Machine-learning estimates, not calculations

- diamond cubic Si (#227), Ag–Ag defect pair (Ag_Si–Ag_Si): surrogate HSE (remark: shallow levels aren't counted) E(0/−) - E_VBM 0.68 eV
- zinc-blende ZnTe, Na–Cl defect pair (Naᵢ–Clᵢ): ML-estimated HSE (remark: shallow levels aren't counted) E(2+/0) - E_VBM 0.2 eV
- 4H-SiC, Si–F defect pair (Si_C–F_Si): ML-estimated HSE (remark: shallow levels aren't counted) E(−/2−) - E_VBM 3.03 eV
- bromellite (BeO), vacancy–Y defect pair (v_O–Y_Be): surrogate HSE (remark: shallow levels aren't counted) E(0/−) - E_VBM 6.92 eV
- HfZrO4 (Pc), P on Zr's site next to W on Hf's site, an ordered alloy: ML-predicted HSE (remark: shallow levels aren't counted) E(5−/6−) - E_VBM 5.41 eV
- wurtzite AlN (#186), Mn–Hf defect pair (Mn_Al–Hf_Al): ML-HSE (remark: shallow levels aren't counted) E(0/−) - E_VBM 5.14 eV
- molybdenite (MoS₂) (#194), interstitial vanadium atom neighboring an interstitial N atom: ML-HSE (remark: shallow levels aren't counted) E(2+/+) - E_VBM 0.11 eV
- quartz (SiO₂) (#154), F–Cu defect pair (Fᵢ–Cuᵢ): ML-estimated HSE (remark: shallow levels aren't counted) E(+/0) - E_VBM 2.53 eV